Surrogate-model predictions

With ML-HSE06, we obtain for the nearest-neighbour pair of Na substituting for Mg and Sb occupying one Mg site in MgO (space group Fm-3m) an equilibrium binding energy at the valence band's top of 0.94 eV.
Calculations on substitutional I on the O sublattice diffusing with a O vacancy [+3] in HfO2 (space group Pca21) (polar orthorhombic) with estimated HSE06 yield a migration energy of 2.08 eV.
With ML-estimated HSE06, we obtain for the Mg_B-W_B complex in h-BN a pair binding energy (Mg_B(-1) + W_B(-1) → Mg_B–W_B(-2)) of 0.15 eV.
With ML-predicted HSE06, we obtain for the first-neighbour pair formed by As on the P sublattice and an empty P lattice site in cubic InP (space group F-43m) (remark: shallow levels aren't counted) a +3/+1 level relative to the VBM of 0.21 eV.
With surrogate r2SCAN, we obtain for Ru substituting Zr and migrating via a Zr vacancy in ZrN (space group Fm-3m) (rock-salt) an activation energy for migration of 3.74 eV.
With ML-estimated HSE06, we obtain for a complex of the Cl interstitial and As occupying one Te site at nearest-neighbour separation in zinc-blende CdTe a binding energy (Fermi level at the valence band's top) of 0.38 eV.
Calculations on Sb substituting for In with one Be atom in an interstitial position as its nearest neighbour in bixbyite In2O3 with surrogate HSE06 (remark: shallow levels aren't counted) yield a position of the +4/+3 level above the VBM of 2.23 eV.
With ML-predicted r2SCAN, we obtain for the Ru interstitial in the 0 charge state in ZrO2 (space group P21/c) (monoclinic) a diffusion barrier of 2.57 eV.
Calculations on Ag on Ga's site next to Li on Ga's site in zinc-blende GaAs with ML-HSE06 yield a binding energy in the neutral charge state of 0.53 eV.
Calculations on the V_Ge defect in the first coordination shell of a single Te atom replacing Ge in diamond-cubic Ge with ML-predicted HSE06 (remark: shallow levels aren't counted) yield a transition level below conduction band (+1/0) of 0.73 eV.
Calculations on Nb on Ti's site next to Sr on Ti's site in rutile TiO2 with ML-estimated HSE06 yield a binding energy (positive if they attract) (Nb_Ti(0) + Sr_Ti(-2) → Nb_Ti–Sr_Ti(-2)) of 0.01 eV.
With ML-HSE06, we obtain for the interstitial Ni atom with charge +1 in wurtzite ZnO a kinetic barrier to long-range diffusion of 0.42 eV.
With ML-predicted HSE06, we obtain for the first-neighbour pair formed by the Sn-on-Si substitution and Sn substituting for Si in α-quartz SiO2 (remark: shallow levels aren't counted) a +1/0 level below the conduction band minimum of 7.72 eV.
With ML-predicted HSE06, we obtain for a nearest-neighbor pair of Se substituting for Si and substitutional Pd on the Si sublattice in diamond cubic Si (remark: shallow levels aren't counted) a transition level for +2/+1 relative to the VBM of 0.26 eV.
Calculations on B at a Si site next to Br in place of one N atom in beta-Si3N4 with ML-HSE06 yield a binding energy with the Fermi level at the valence band's top of 1.86 eV.
Calculations on a complex of the S-on-O substitution and the N-on-O substitution at nearest-neighbour separation in rutile SnO2 with ML-HSE06 (remark: shallow levels aren't counted) yield a transition level above valence band (+5/+4) of 0.12 eV.
Calculations on a single H interstitial paired with Fe on the Ce sublattice at nearest-neighbour distance in fluorite CeO2 with estimated HSE06 (remark: shallow levels aren't counted) yield a ε(+1/0) − E_V of 1.51 eV.
Calculations on In_int in charge state -1 in 4H-SiC with surrogate r2SCAN yield a long-range migration barrier of 2.04 eV.
Calculations on the Cr_i defect directly beside the Mg-on-Al substitution in alpha-Al2O3 (space group R-3c) with surrogate HSE06 yield a pair binding energy (Mg_Al(0) + Cr_i(+3) → Mg_Al–Cr_i(+3)) of 0.99 eV.
Calculations on a nearest-neighbor pair of S on the O site and Al at a Hf site in Hf0.5Zr0.5O2 in hafnia's polar orthorhombic form, with Hf and Zr in alternate (001) planes with surrogate HSE06 (remark: shallow levels aren't counted) yield a charge transition level (+7/+5) below the conduction band minimum of 4.75 eV.
With ML-HSE06, we obtain for substitutional Nb on the Ti site paired with S at a site normally held by O at nearest-neighbour distance in tetragonal SrTiO3 (remark: shallow levels aren't counted) a transition level above valence band (+3/+1) of 1.5 eV.
Calculations on a complex of lanthanum on the germanium site and substitutional yttrium on the germanium sublattice in alpha-quartz GeO2 with estimated HSE06 yield a binding energy (Fermi level at the conduction band's bottom) of -0.38 eV.
Calculations on the Ge_Y-Zn_Y complex in bixbyite Y2O3 with surrogate HSE06 yield a stabilization energy of the pair in Ge_Y(+1) + Zn_Y(0) → Ge_Y–Zn_Y(+1) of 0.7 eV.
Calculations on Sn on Ga's site next to interstitial O in hexagonal GaN with ML-predicted HSE06 yield a pair binding energy for a Fermi level at the valence band's top of -0.42 eV.
With ML-HSE06, we obtain for the Ge_Ga-S_P pair in zinc-blende GaP a defect-pair binding energy for Ge_Ga(+1) + S_P(+1) + 2 e⁻ → Ge_Ga–S_P(0) of 0.23 eV.
With estimated hybrid DFT (HSE06), we obtain for interstitial N neighboring interstitial vanadium in CuAu-I ordered GaInAs₂ (space group P4̄m2, no. 115) (ordered alloy phase) an E_bind (Nᵢ⁻¹ + vanadiumᵢ⁺¹ ⇌ (Nᵢ–vanadiumᵢ)⁰, energy released on pairing) of 1.38 eV.
With surrogate r2SCAN, we obtain for the interstitial Ta atom [+1] in AlAs (space group F-43m) (zinc-blende) a diffusion barrier of 1.82 eV.
Calculations on the interstitial In atom carrying total charge +3 in ZnTe (zinc-blende) with estimated r2SCAN yield a migration barrier of 1.16 eV.
With ML-HSE06, we obtain for Ge on Mo's site next to Re on Mo's site in molybdenite (MoS2) (space group P63/mmc) (remark: shallow levels aren't counted) an energy of the 0/-1 transition above the valence band top of 0.34 eV.
Calculations on Zr substituting C and migrating via a C vacancy [-1] in C (diamond-cubic) with surrogate r2SCAN yield a migration barrier of 8.92 eV.
Calculations on Lu in interstitial configuration, q = +1 in CaF2 (space group Fm-3m) (fluorite-type) with surrogate r2SCAN yield a long-range migration barrier of 1.64 eV.
Calculations on interstitial In atoms [+3] in bulk 2H-WS2 with ML-estimated HSE06 yield an activation energy for migration of 1.33 eV.